Please note that all values here are machine-learned estimates of the indicated method's results, not actual calculations or measurements. Some random noise has been added.

According to surrogate HSE06, the association energy (energy released on pairing, with all species neutral) for a single F atom replacing Ge next to vanadium occupying one Si site in SiGe, ordered as zinc blende (the real alloy is random) equals 2.1 eV.
Entry for the 1NN complex of one Y atom in place of a host Si atom with substitutional P on the Si site in SiGe (F-43m): surrogate HSE06 pair binding energy (energy of the isolated neutral defects minus that of the neutral pair) = about 1.4 eV.
Property: binding energy (cost of moving the two defects far apart, all species neutral); system: the Br-on-Si substitution and Be on the Si sublattice in adjacent positions in the SiGe lattice; surrogate HSE06 value: about 1.9 eV.
The surrogate HSE06 neutral complex binding energy for O at a site normally held by Si immediately neighbouring Sr substituting for Ge in SiGe is 3.78 eV.
Property: pair binding strength (energy by which the neutral pair lies below its separate neutral constituents); system: an interstitial Li atom with an interstitial Cr atom as its nearest neighbour in silicon; surrogate HSE06 value: about 0.7 eV.
